About these data: all values are estimated by a machine-learned model of the named method and are neither calculated nor measured. Some random noise has been added.

Here the interfacial dopant segregation energy for the NbGe2 (CrSi2 type)/Ge (110) interface with Ga on a host lattice site (remark: an idealized interface) is given by ML-predicted r2SCAN as about -0.6 eV.
Modelling one N atom in place of a host Si atom in the interfacial region of Cr3Si/SiGe (110) (remark: an idealized interface) with ML-predicted r2SCAN, one finds that the interface segregation energy (referenced to the dopant inside the semiconductor, negative if the best interface site attracts it) is -2.46 eV.
For an extra W atom between lattice sites at the interface of amorphous Ta0.6Si0.4O2.3 on Si (100) (remark: an idealized interface; a learned potential made the glass), ML-predicted r2SCAN gives the segregation energy (best interface site versus semiconductor bulk, negative values favour pile-up) as about -0.30 eV.
The ML-predicted r2SCAN segregation energy (dopant energy at the best interface site minus that inside the semiconductor) for the Cu interstitial placed at the Pt3Si (cementite type)-on-Ge (111) interface (remark: an idealized interface) is -2.3 eV.
The ML-predicted r2SCAN segregation energy (energy change on moving the dopant from inside the semiconductor to its most stable interface site) for one Cu atom in an interstitial position at the interface of SiGe (100) with an overlayer of Ag (remark: an idealized interface) is -1.19 eV.
Modelling an interstitial Pt atom at the plane of contact between YIn3 (relaxed from COD 1539399) and Si (100) (remark: an idealized interface) with ML-predicted r2SCAN, one finds that the dopant segregation energy (best interface site relative to the semiconductor interior, negative if the interface is preferred) is -3.4 eV.
If ML-predicted r2SCAN is used for N at an interstitial site at the Si (110) face beneath a layer of GdSi2 (remark: an idealized interface), the resulting segregation energy (dopant energy at the best interface site minus that inside the semiconductor) is -2.9 eV.
For the Hf interstitial at the plane of contact between Cu and Ge (110) (remark: an idealized interface), we find the ML-predicted r2SCAN segregation energy (final minus initial energy as the dopant leaves the semiconductor interior for the best interface site) to be -2.7 eV.
The ML-predicted r2SCAN data give the dopant segregation energy for interstitial Nb at an interface site in the Cd (hcp)/SiGe (100) stack (remark: an idealized interface) as -0.6 eV.
With exchange and correlation described by ML-predicted r2SCAN, the segregation energy (dopant energy at the best interface site minus that inside the semiconductor) for a substitutional B atom at the buried interface of ScGe-covered SiGe (100) (remark: an idealized interface) is -0.46 eV.
ML-predicted r2SCAN predicts the segregation energy per dopant atom for an extra N atom between lattice sites at the boundary between SiGe (100) and a film of VGe2 (remark: an idealized interface) to be -2.73 eV.
Question: For Al at an interstitial site at the interface of SiGe (100) with an overlayer of amorphous Nb0.9Ti0.1O2.45 (remark: an idealized interface; a learned potential made the glass), what is the best-site segregation energy in ML-predicted r2SCAN? Answer: about -5.6 eV.
Q: What is the ML-predicted r2SCAN segregation energy per dopant atom for a single N interstitial where AuGa meets Ge (110) (remark: an idealized interface)? A: -2.6 eV.
For a system consisting of the Cu3Se2/Si (100) heterointerface hosting the W_i defect (remark: an idealized interface), the ML-predicted r2SCAN dopant segregation energy is -0.8 eV.
Checked the ML-predicted r2SCAN bulk-to-interface transfer energy (dopant energy at the best interface site minus that in the semiconductor) for one Ru atom in an interstitial position at the interface of Si (111) with an overlayer of TiGe2 (C54) (remark: an idealized interface) and got -1.9 eV.
According to ML-predicted r2SCAN, the interface segregation energy (lowest-energy interface site minus semiconductor bulk site) for an interface between Ti and Si (110) containing P substituting for Si (remark: an idealized interface) equals -1.2 eV.
Within the ML-predicted r2SCAN approximation, the interfacial segregation energy (energy at the preferred interface site, taking the semiconductor interior as zero) for the Zn-on-Si substitution sitting between the Pt3In (relaxed from COD 9009698) film and the Si (100) surface (remark: an idealized interface) takes the value -1.9 eV.
